A fitted model's guesses (not first-principles results).

[an ML model of a dielectric-dependent hybrid+SOC] Y₀.₅La₀.₅ScO₃–SrZrO₃ heterointerface, (001) orientation, at the in-plane lattice constant of SrTiO₃ (remark: this method failed a lab check): barrier height for holes going from La₀.₅Y₀.₅ScO₃ to SrZrO₃ = 0.55 eV
[an ML model of a dielectric-dependent hybrid+SOC] β-Ga₁.₂₅Al₀.₇₅O₃–β-Al₁.₂₅In₀.₅Ga₀.₂₅O₃ heterointerface, (001) orientation, at the in-plane lattice constant of β-AlGaO₃ (remark: this method failed a lab check): barrier height for holes going from β-Al₀.₇₅Ga₁.₂₅O₃ to β-Al₁.₂₅In₀.₅Ga₀.₂₅O₃ = -0.08 eV
[an ML model of a dielectric-dependent hybrid+SOC] BaHf0.75Ti0.25O3/Ca0.5Pb0.5HfO3 on Ba0.5Pb0.5SnO3(001) (remark: this method failed a lab check): barrier height for holes going from BaHf₀.₇₅Ti₀.₂₅O₃ to Ca₀.₅Pb₀.₅HfO₃ = -1.10 eV
[an ML model of a dielectric-dependent hybrid+SOC] BiScO₃–LaLuO₃ heterointerface, (001) orientation, at the in-plane lattice constant of Ba₀.₅Pb₀.₅Zr₀.₅Sn₀.₅O₃ (remark: this method failed a lab check): barrier height for holes going from BiScO₃ to LaLuO₃ = 0.32 eV
[an ML model of a dielectric-dependent hybrid+SOC] Pb₀.₅Sr₀.₅HfO₃–Pb₀.₅Ca₀.₅HfO₃ heterointerface, (001) orientation, at the in-plane lattice constant of SrHf₀.₇₅Ti₀.₂₅O₃ (remark: this method failed a lab check): barrier height for holes going from Sr₀.₅Pb₀.₅HfO₃ to Ca₀.₅Pb₀.₅HfO₃ = -0.19 eV
[an ML model of a dielectric-dependent hybrid+SOC] β-In₀.₅Al₀.₅GaO₃–β-Ga₀.₅Al₁.₅O₃ heterointerface, (2̄01) orientation, at the in-plane lattice constant of β-Ga₂O₃ (remark: this method failed a lab check): barrier height for holes going from β-Al₀.₅In₀.₅GaO₃ to β-Al₁.₅Ga₀.₅O₃ = 0.77 eV
[an ML model of a dielectric-dependent hybrid+SOC] CaTiO₃–LaIn₀.₅Sc₀.₅O₃ heterointerface, (001) orientation, at the in-plane lattice constant of NdGaO₃ (remark: this method failed a lab check): barrier height for holes going from CaTiO₃ to LaSc₀.₅In₀.₅O₃ = -0.02 eV
[an ML model of a dielectric-dependent hybrid+SOC] SrZrO3/PbTiO3 on CaTiO3(001) (remark: this method failed a lab check): barrier height for holes going from SrZrO₃ to PbTiO₃ = -1.65 eV
[an ML model of a dielectric-dependent hybrid+SOC] β-Al₀.₅In₀.₂₅Ga₁.₂₅O₃–β-AlGa₀.₅In₀.₅O₃ heterointerface, (2̄01) orientation, at the in-plane lattice constant of β-Ga₂O₃ (remark: this method failed a lab check): barrier height for holes going from β-Al₀.₅In₀.₂₅Ga₁.₂₅O₃ to β-AlIn₀.₅Ga₀.₅O₃ = -0.08 eV
[an ML model of a dielectric-dependent hybrid+SOC] β-In₀.₅Al₁.₅O₃–β-AlGa₀.₇₅In₀.₂₅O₃ heterointerface, (2̄01) orientation, at the in-plane lattice constant of β-Al₀.₂₅Ga₁.₇₅O₃ (remark: this method failed a lab check): barrier height for holes going from β-Al₁.₅In₀.₅O₃ to β-AlIn₀.₂₅Ga₀.₇₅O₃ = 0.02 eV
[an ML model of a dielectric-dependent hybrid+SOC] La0.5Bi0.5Al0.5Lu0.5O3/K0.5Ag0.5Ta0.25Nb0.75O3 on LaScO3(001) (remark: this method failed a lab check): barrier height for holes going from La₀.₅Bi₀.₅Al₀.₅Lu₀.₅O₃ to K₀.₅Ag₀.₅Ta₀.₂₅Nb₀.₇₅O₃ = 0.35 eV
[an ML model of a dielectric-dependent hybrid+SOC] PbHf0.75Ti0.25O3/SrSn0.25Ti0.75O3 on BiScO3(001) (remark: this method failed a lab check): barrier height for holes going from PbHf₀.₇₅Ti₀.₂₅O₃ to SrSn₀.₂₅Ti₀.₇₅O₃ = 0.82 eV